Machine-learning estimates, not calculations

{"formula": "A-La2O3", "case": "empty La lattice site immediately neighbouring Sn occupying one La site", "xc": "surrogate HSE06", "binding energy of the pair in charge state 0 [eV]": 0.53}
{"formula": "beta-Ga2O3", "sg": "C2/m", "case": "first-neighbour pair formed by a single Li atom replacing Ga and interstitial N", "xc": "ML-HSE06", "fixed-charge binding energy (q = -2) [eV]": 0.45}
{"formula": "bulk hexagonal BN", "case": "Ru interstitial with charge 0", "xc": "surrogate HSE06", "migration energy [eV]": 0.3}
{"formula": "LaAlO3", "sg": "R-3c", "case": "S_int^0, rhombohedral", "xc": "ML-estimated HSE06", "activation energy for migration [eV]": 1.23}